Neural-network predictions

CuNa2RbSe2 in #139 | ML-r2SCAN+rVV10 shifted to the HSE06 gap | direct absorption edge (α = 10 μm⁻¹) 4.11 eV
Gd3InS6 in #58 | ML-r2SCAN+rVV10 shifted to the HSE06 gap | direct absorption edge (α = 10 μm⁻¹) 3.12 eV
CdCsF6KZn in #8 | ML-r2SCAN+rVV10 shifted to the HSE06 gap | direct absorption edge (α = 10 μm⁻¹) 7.58 eV
K3Ca2TaO6 in C2/m | ML-r2SCAN shifted to the HSE06 gap | direct absorption edge (α = 10 μm⁻¹) 5.97 eV